Machine-learning estimates, not calculations

{"formula": "C2/m Ni3Sn4(100)/Pm-3m TbMg(100) junction", "xc": "estimated r²SCAN+rVV10", "separation work [J m⁻²]": 3.22}
{"formula": "P6_3/mmc Be(10-11)/Fm-3m Co2MnGe(100) junction", "xc": "estimated r²SCAN+rVV10", "separation work [J m⁻²]": 4.43}
{"formula": "Cc Ga2Se3(010)/Fm-3m Na2O(110) junction", "xc": "estimated r²SCAN+rVV10", "separation work [J m⁻²]": 1.5}
{"formula": "P4/mmm TiAlN2(001) [rock salt (100)]/P6/mmm YB2(10-10) junction", "xc": "estimated r²SCAN+rVV10", "separation work [J m⁻²]": 3.43}
{"formula": "R-3m RbTmO2(0001) on I41/amd BaCu2O2(100)", "xc": "estimated r²SCAN+rVV10", "separation work [J m⁻²]": 0.52}
{"formula": "I-42d CdSnP2(101)/P4_2/mnm TiO2(110) junction", "xc": "estimated r²SCAN+rVV10", "separation work [J m⁻²]": 0.56}
{"formula": "Cmc2_1 MoP2(010)/P6/mmm YCu5(10-10) junction", "xc": "estimated r²SCAN+rVV10", "separation work [J m⁻²]": 2.86}
{"formula": "Fm-3m NbN(100)/I-42d AgAlSe2(110) junction", "xc": "estimated r²SCAN+rVV10", "remark": "this method failed a lab check: work of separation", "separation work [J m⁻²]": 1}
{"formula": "Fm-3m Co2MnSn(100)/Pm-3m PdCu3(110) junction", "xc": "estimated r²SCAN+rVV10", "separation work [J m⁻²]": 3.77}
{"formula": "Pm-3m TlCl(110)/C2/c Bi2Se3O10(100) junction", "xc": "estimated r²SCAN+rVV10", "separation work [J m⁻²]": 0.25}
{"formula": "I-42d CuPN2(101)/P-3m1 CaMg2Sb2(10-11) junction", "xc": "estimated r²SCAN+rVV10", "separation work [J m⁻²]": 1.79}
{"formula": "P6_3/mmc Zr2InN(0001)/Cmcm YGe(111) junction", "xc": "estimated r²SCAN+rVV10", "separation work [J m⁻²]": 2.93}
{"formula": "P6/mmm ScB2(0001)/Pmmn Cu3Sn(001) junction", "xc": "estimated r²SCAN+rVV10", "separation work [J m⁻²]": 3.03}
{"formula": "Pm-3n Mo3Ga(100) on Fm-3m Al(100)", "xc": "estimated r²SCAN+rVV10", "separation work [J m⁻²]": 4.07}
{"formula": "Fm-3m ErSb(100)/R-3m NaErS2(10-14) junction", "xc": "estimated r²SCAN+rVV10", "remark": "this method failed a lab check: work of separation", "separation work [J m⁻²]": 0.57}
{"formula": "I4/mcm Mo5Si3(100)/Pmmn TaNi3(010) junction", "xc": "estimated r²SCAN+rVV10", "separation work [J m⁻²]": 5.32}
{"formula": "R-3m Bi4Se3(0001) on P63/mmc Ti3Al(0001)", "xc": "estimated r²SCAN+rVV10", "separation work [J m⁻²]": 2.65}
{"formula": "I-42d AgAlTe2(101)/P-62m CaP(10-10) junction", "xc": "estimated r²SCAN+rVV10", "separation work [J m⁻²]": 0.91}
{"formula": "R3c BiFeO3(11-20) on Fm-3m PbTe(110)", "xc": "estimated r²SCAN+rVV10", "separation work [J m⁻²]": 0.7}
{"formula": "P6_3/mmc Pm(0001)/P3_221 SiO2(01-11) junction", "xc": "estimated r²SCAN+rVV10", "remark": "this method failed a lab check: work of separation", "separation work [J m⁻²]": 2.12}
{"formula": "Pm-3m SmRh(110)/P-3m1 CaCd2Sb2(10-11) junction", "xc": "estimated r²SCAN+rVV10", "remark": "this method failed a lab check: work of separation", "separation work [J m⁻²]": 1.45}
{"formula": "Cmcm ScGe(111)/P6_3/mmc V2AlC(10-10) junction", "xc": "estimated r²SCAN+rVV10", "separation work [J m⁻²]": 1.83}
{"formula": "P6/mmm YSi2(10-11)/R3c LiNbO3(11-20) junction", "xc": "estimated r²SCAN+rVV10", "remark": "this method failed a lab check: work of separation", "separation work [J m⁻²]": 1.13}
{"formula": "R-3m PtCoO2(0001)/Im-3m Li(110) junction", "xc": "estimated r²SCAN+rVV10", "separation work [J m⁻²]": 5.03}
{"formula": "Pb(001) on a Ti2N(110) substrate", "xc": "estimated r²SCAN+rVV10", "remark": "this method has passed no lab check, and failed one on pairs that react", "ideal work of separation (W_sep) [J m⁻²]": 2.15}
{"formula": "Cu3Au(111) on ZrSi(111) (FeB structure)", "xc": "estimated r²SCAN+rVV10", "remark": "this method has passed no lab check, and failed one on pairs that react", "ideal work of separation (W_sep) [J m⁻²]": 2.75}
{"formula": "Pm-3m Ni3Ge(111)/Fm-3m NiSi2(111) junction", "xc": "estimated r²SCAN+rVV10", "separation work [J m⁻²]": 3.09}
{"formula": "P6/mmm YSi2(10-10)/Fm-3m Ca(111) junction", "xc": "estimated r²SCAN+rVV10", "separation work [J m⁻²]": 1.8}
{"formula": "P6_3/mcm Zr5Si3(10-10)/Pnma SrRuO3(100) junction", "xc": "estimated r²SCAN+rVV10", "separation work [J m⁻²]": 3.95}
{"formula": "Pnma NiSi(001) on Fm-3m HgPo(100)", "xc": "estimated r²SCAN+rVV10", "separation work [J m⁻²]": 1.66}
{"formula": "Pnma Ir3Si4(100) on P-6m2 NbN(10-11)", "xc": "estimated r²SCAN+rVV10", "separation work [J m⁻²]": 3.71}
{"formula": "P4/nmm LaOF(100) on Ibam Na3AgO2(110)", "xc": "estimated r²SCAN+rVV10", "separation work [J m⁻²]": 1.29}